The numbers that follow are not calculations or measurements: all are machine-learned estimates of what the specified method would give. Some random noise has been added.

ML-r2SCAN predicts the minimum segregation energy (interface minus semiconductor interior, at the most favourable site) for an extra Zn atom between lattice sites at the interface that Si(100) forms with a-Mg0.8Al0.2O1.1 (remark: an idealized interface; a learned potential made the glass) to be -0.28 eV.
Our ML-HSE06 estimate of the binding energy E_b (isolated defects minus complex) for neutral defects for the Co_Ge-Li_i complex in diamond-cubic germanium (Fd-3m, No. 227) is 1.3 eV.
For reference, the ML-r2SCAN energy of segregation (dopant at the optimal interface site minus dopant in the semiconductor) for vanadium at an interstitial site at the interface of Er5Si3 (Mn5Si3 type) on SiGe(100) (remark: an idealized interface) is about -1.94 eV.
The entry for a complex of a substitutional silver impurity and the hafnium interstitial in diamond-cubic Ge records the ML-HSE06 binding energy (positive if they attract) (between neutral defects) as 1.9 eV.
Note on the Ag(001)/MgF2(110) stack with Cl at 1/4 monolayer coverage between the layers (remark: this method failed a lab check: a work of adhesion's change between two substrates): work of separation with ML-r²SCAN+rVV10 is about 0.47 J m⁻².
For a system consisting of V(110)/LaInO3(100) with Cl at an areal density of 9.6 nm^-2 between film and substrate (remark: this method failed a lab check: a work of adhesion's change between two substrates), the ML-r²SCAN+rVV10 film-substrate work of separation (including relaxation, with the impurity remaining on the surface where it is more stable) is 0.85 J m⁻².
[ML-HSE06] The complex binding energy for neutral pair from neutral constituents (> 0 is attractive) for a Pt_i-Bi_Si pair in diamond cubic Si is 0.3 eV.
When a nitrogen-for-selenium substitution next to an arsenic-for-tungsten substitution in 2H-tungsten(IV) selenide (P6₃/mmc, hexagonal) is treated with ML-HSE06, the E_bind (neutral defects, energy released on pairing) is about 0.2 eV.
Q: What is the ML-HSE06 interstitial-to-cluster binding energy for one Mo atom in an interstitial position attached to the vacancy-centred Bi3V cluster in Si (remark: all defects neutral)? A: 1.28 eV.
At the ML-r2SCAN level, the segregation energy (final minus initial energy as the dopant leaves the semiconductor interior for the best interface site) for the S_i defect at the interface of Pd3Sn on SiGe(110) (remark: an idealized interface) is -3.0 eV.
For the AgMg(110)/CoSi2(111) interface with 6.6 P atoms per square nanometre (remark: this method has passed no lab check, and failed one on pairs that react), the relaxed separation work expected from ML-r²SCAN+rVV10 is 2.0 J m⁻².
Entry for a bromine-for-tellurium substitution neighboring a copper-for-zinc substitution in zinc-blende ZnTe: ML-HSE06 binding energy of the complex (positive means attraction) for neutral pair from neutral constituents = 2.0 eV.
The predicted binding energy (positive if they attract) (between neutral defects) for the Nb–O complex (Nb_i–O_i) in diamond (carbon), using ML-HSE06, is 4.8 eV.
What does ML-HSE06 give for the binding energy (neutral defects, isolated defects minus complex) of the complex formed by a P dopant on an O site and a Pd dopant on a Si site in Si₂N₂O (Cmc2₁)? 3.08 eV.
With ML-r²SCAN+rVV10, the work of adhesion (energy per area to part the interface into relaxed surfaces, leaving the impurity where the energy is lower) for Pd(111) in contact with ZnO(11-20) across an interface containing 10.3 Cl atoms per square nanometre (remark: this method failed a lab check: a work of adhesion's change between two substrates) is 0.5 J m⁻².
ML-HSE06 | the complex formed when Mn at an interstitial site joins a vacant site bordered by three C in substitutional positions in diamond cubic Si (remark: all defects neutral) | interstitial trapping energy | 3.10 eV
The ML-HSE06 interstitial detachment energy (cost of moving the added interstitial far from the cluster, all species neutral) for the vacancy-centred Be4V cluster in diamond-cubic Ge with one Ag atom in an interstitial position attached is 2.95 eV.
[ML-HSE06] The Eb (positive = bound) for neutral pair from neutral constituents for the (Va_Al + Ru_Al) complex in alpha-aluminium oxide is 2.2 eV.
